Learned estimates of DFT results for possibly hypothetical materials (not simulated directly).

We ran ML-r2SCAN with HSE06 band edges on a film of ScIr on indium arsenide (001) (remark: this method failed a lab check) and found that its electron barrier is -0.55 eV.
When HfGe on ZnSe(110) is calculated with ML-r2SCAN with HSE06 band edges (remark: this method failed a lab check), the electron barrier is 0.63 eV.